amorphous Ta49Hf33Ti18 oxide by ML-DFT (r2SCAN) (remark: a learned potential made the glass) -> static dielectric constant 19.6
junction between Al0.625Ga0.375As and Al0.5Ga0.5As grown on GaAs(001) by ML-HSE06 + spin-orbit coupling (remark: this method failed a lab check) -> hole barrier from the first layer into the second -0.07 eV
monoclinic K3Rb2InO4 (P2_1/c, #14) by ML-DFT (r2SCAN) -> shear modulus 13.4 GPa
tetragonal Ni8Pt2Be3Ga7 (105) surface (P4mm, #99) by ML-DFT (r2SCAN) -> surface energy 1.40 J/m2